Formula & Space group & System & Functional & Remark & Result \\
\hline
orthorhombic CO$_4$V(100) surface & Cmmm, orthorhombic & from the bulk band edges & ML-HSE & - & E$_{vac}$ − E$_{VBM}$ 8.0 eV \\
K (110) coating on Pt-terminated PtCoO$_2$ (0001) (delafossite type) & - & - & ML-r²SCAN+rVV10 & this method failed a lab check & W$_{sep}$ 2.1 J/m2 \\
orthorhombic barium lanthanum copper telluride BaLaCuTe$_3$ & Cmcm, orthorhombic & - & ML-r²SCAN & without LO-TO splitting & highest-frequency Γ mode without LO–TO splitting 153 cm^-1 \\
GaSb/In0.75Al0.25As on In0.75Al0.25As(001) & - & - & ML-HSE06+SOC & this method failed a lab check & conduction band offset ΔE$_c$ (positive if lower in the first layer) -0.7 eV \\